Predictions of a model fitted to DFT for materials that may not exist (not simulated directly):

According to ML-r2SCAN+rVV10 with HSE06 band edges, monolayer molybdenum disulfide in contact with niobium nitride (100) (remark: this method failed a lab check) has an electron barrier of 0.26 eV.

At the ML-r2SCAN+rVV10 with HSE06 band edges level, monolayer MoSi$_2$N$_4$ in contact with zinc (0001) (remark: this method failed a lab check) shows an electron barrier of 0.35 eV.

According to ML-r2SCAN+rVV10 with HSE06 band edges, monolayer antimonene in contact with magnesium (10$\bar{1}$0) (remark: this method failed a lab check) has an electron barrier of 0.65 eV.

According to ML-r2SCAN+rVV10 with HSE06 band edges, monolayer tungsten diselenide in contact with vanadium diselenide (remark: this method failed a lab check) has an electron barrier of 1.56 eV.

According to ML-r2SCAN+rVV10 with HSE06 band edges, monolayer MoSSe (S side down) in contact with lead (111) (remark: this method failed a lab check) has an electron barrier of 0.24 eV.

According to ML-r2SCAN+rVV10 with HSE06 band edges, monolayer zirconium triselenide in contact with molybdenum (110) (remark: this method failed a lab check) has an electron barrier of 0.08 eV.

At the ML-r2SCAN+rVV10 with HSE06 band edges level, monolayer indium monoselenide in contact with 1T-TaSe$_2$ (remark: this method failed a lab check) shows an electron barrier of 0.84 eV.

According to ML-r2SCAN+rVV10 with HSE06 band edges, monolayer GaSe on Td-MoTe2 (remark: this method failed a lab check) has an electron barrier of 1.35 eV.

According to ML-r2SCAN+rVV10 with HSE06 band edges, monolayer palladium disulfide in contact with cobalt (10$\bar{1}$0) (remark: this method failed a lab check) has an electron barrier of 0.88 eV.

At the ML-r2SCAN+rVV10 with HSE06 band edges level, monolayer arsenene in contact with tantalum carbide (100) (remark: this method failed a lab check) shows an electron barrier of 0.29 eV.

At the ML-r2SCAN+rVV10 with HSE06 band edges level, monolayer WSSe (Se side down) in contact with titanium disulfide (remark: this method failed a lab check) shows an electron barrier of 2.02 eV.

According to ML-r2SCAN+rVV10 with HSE06 band edges, monolayer gallium(II) sulfide in contact with yttrium (0001) (remark: this method failed a lab check) has an electron barrier of 1.59 eV.